Neural-network predictions for possibly hypothetical materials (not first-principles results):

La7C2Bi3 in Cmmm, neutral Bi vacancy, Bi-rich by ML-r²SCAN => formation energy of the unrelaxed defect 3.51 eV
BaBi7O in P-3m1 by ML-r²SCAN => atomization energy per atom 2.76 eV atom⁻¹
LiRhS2 in R-3m by ML-r2SCANh => average volume per atom 15.4 Å3/atom
Ti6Zn9Pd7Au in No. 107 by ML-r²SCAN => imaginary relative permittivity (2nk) at 633 nm 21.4